Surrogate-model predictions

formula  method  remark  result
hexagonal cadmium(0001)/cubic LaPt2(110) interface  estimated r²SCAN+rVV10  -  ideal work of separation (W_sep) 2.1 J/m²
cubic molybdenum(110)/rhombohedral barium titanate (11-20) interface  estimated r²SCAN+rVV10  this method failed a lab check: work of separation  ideal work of separation (W_sep) 1.77 J/m²
hexagonal dihafnium sulfide (0001)/orthorhombic Ba2ZnBi2(110) interface  estimated r²SCAN+rVV10  this method failed a lab check: work of separation  ideal work of separation (W_sep) 1.41 J/m²
Ia-3 Sc2O3(110) on Pm-3m KTaO3(110)  estimated r²SCAN+rVV10  -  ideal work of separation (W_sep) 1.44 J/m²
P63/mmc Os(10-11) on P21212 Pd7Se4(010)  estimated r²SCAN+rVV10  -  ideal work of separation (W_sep) 3.49 J/m²
P6/mmm VB2(10-11) on Cmcm YGe(001)  estimated r²SCAN+rVV10  -  ideal work of separation (W_sep) 2.51 J/m²
Fd-3m LaNi2(100) on Cmcm ZrSi2(001)  estimated r²SCAN+rVV10  -  ideal work of separation (W_sep) 2.99 J/m²
I4/mmm ZrH2(101) on R-3m CaCN2(01-12)  estimated r²SCAN+rVV10  this method failed a lab check: work of separation  ideal work of separation (W_sep) 0.96 J/m²
cubic cobalt(110)/hexagonal pentatitanium trisilicide (10-10) interface  estimated r²SCAN+rVV10  -  ideal work of separation (W_sep) 4.73 J/m²
tetragonal tin(110)/cubic aluminum(111) interface  estimated r²SCAN+rVV10  -  ideal work of separation (W_sep) 1.32 J/m²
cubic iridium(100)/cubic potassium magnesium fluoride (100) interface  estimated r²SCAN+rVV10  this method failed a lab check: work of separation  ideal work of separation (W_sep) 0.69 J/m²
cubic lanthanum tristannide (110)/tetragonal AlInAs2(100) [zincblende (110)] interface  estimated r²SCAN+rVV10  this method failed a lab check: work of separation  ideal work of separation (W_sep) 1 J/m²
tetragonal protactinium(101)/tetragonal NbRu(111) interface  estimated r²SCAN+rVV10  -  ideal work of separation (W_sep) 5.23 J/m²
cubic zinc thioaluminate (111)/rhombohedral Bi2Te2S(0001) interface  estimated r²SCAN+rVV10  -  ideal work of separation (W_sep) 0.52 J/m²
cubic copper(I) iodide (110)/orthorhombic copper zinc silicon sulfide (010) interface  estimated r²SCAN+rVV10  -  ideal work of separation (W_sep) 0.46 J/m²
tetragonal Ba2ZrS4(001)/cubic zinc selenide (100) interface  estimated r²SCAN+rVV10  -  ideal work of separation (W_sep) 0.65 J/m²
P4/mmm MnPt(001) on Pmmn RuB2(110)  estimated r²SCAN+rVV10  -  ideal work of separation (W_sep) 3.81 J/m²
trigonal tantalum hemicarbide (01-11)/hexagonal pentatitanium trisilicide (10-11) interface  estimated r²SCAN+rVV10  -  ideal work of separation (W_sep) 3.79 J/m²
hexagonal InGaO3(11-20)/cubic sodium bromide (110) interface  estimated r²SCAN+rVV10  -  ideal work of separation (W_sep) 0.77 J/m²
cubic iron(100)/cubic scandium monosulfide (100) interface  estimated r²SCAN+rVV10  -  ideal work of separation (W_sep) 2.01 J/m²
cubic Ni3Ge(111)/orthorhombic trinickel boride (010) interface  estimated r²SCAN+rVV10  -  ideal work of separation (W_sep) 4.54 J/m²
Pm-3m ZrIr3(100) on I4/mmm Ba2ZrS4(001)  estimated r²SCAN+rVV10  this method failed a lab check: work of separation  ideal work of separation (W_sep) 1.87 J/m²
hexagonal titanium(10-10)/cubic indium monotelluride (111) interface  estimated r²SCAN+rVV10  -  ideal work of separation (W_sep) 2.91 J/m²
P63/mmc Ti(10-10) on P63/mmc Ti2AlN(10-10)  estimated r²SCAN+rVV10  -  ideal work of separation (W_sep) 3.15 J/m²
R-3c NdAlO3(10-14) on P21/c TaON(100)  estimated r²SCAN+rVV10  -  ideal work of separation (W_sep) 2 J/m²
tetragonal platinum(II) sulfide (101)/rhombohedral iridium trifluoride (01-12) interface  estimated r²SCAN+rVV10  -  ideal work of separation (W_sep) 0.73 J/m²
Ni(111) on Ti-ended Ti2SC(0001) (211 MAX structure)  estimated r²SCAN+rVV10  this method has passed no lab check, and failed one on pairs that react  separation work 5.15 J/m²
rhombohedral PtTe(0001)/cubic scandium trialuminide (110) interface  estimated r²SCAN+rVV10  -  ideal work of separation (W_sep) 1.34 J/m²
cubic SmRh(100)/cubic rubidium calcium fluoride (100) interface  estimated r²SCAN+rVV10  this method failed a lab check: work of separation  ideal work of separation (W_sep) 1.07 J/m²
P42/mnm MgF2(110) on P-4m2 InGaSb2(112) [zincblende (110)]  estimated r²SCAN+rVV10  -  ideal work of separation (W_sep) 0.51 J/m²
cubic boron arsenide (111)A/rhombohedral SmSI(0001) interface  estimated r²SCAN+rVV10  -  ideal work of separation (W_sep) 0.24 J/m²
orthorhombic Cu3Al(001)/cubic FeNi3(111) interface  estimated r²SCAN+rVV10  -  ideal work of separation (W_sep) 4.06 J/m²